Estimates, from a fitted model

Columns: ML-estimated enthalpy of formation [eV/atom]; ML-estimated room-temperature thermal conductivity [W/(m K)]; ML-estimated rigidity modulus [GPa]; ML-estimated atomic volume [Å³]
TaH5 | 0.09 18.7 30.4 7.29
Mg2Al3 | -0.04 88 27.4 19.20
Li24CaTiSi3O21 | -2.55 3.26 52 9.46
TiAs6 | -0.28 4.17 43.4 19.69
Cs2TeO3 | -1.66 0.89 9.3 25.9
ReO3F | -1.67 2.24 15.1 14.12
Yb13La3O24 | -3.75 3.35 67 14.19
V3P | -0.70 9.5 110 12.65